Estimates, from a fitted model

BaMg₂FeH₈ (P-3m1), ML-estimated lattice constant a: 4.62 angstroms (RT)
Ba0.42Sr0.58MnO3 (space group P63/mmc) (RT): ML-estimated a lattice parameter = 0.551 nm
Table 1. Selected properties of LaGe₂NO₄ (P4/mmm). ML-estimated cell parameter a: 7.28 Å
At ambient conditions the ML-estimated lattice constant a of FeCu₂Ge [P6₃/mmc] is 2.927 angstroms.
A: La₄Mn₂P₅ (P-3m1) has an ML-estimated lattice parameter a of 0.4447 nm.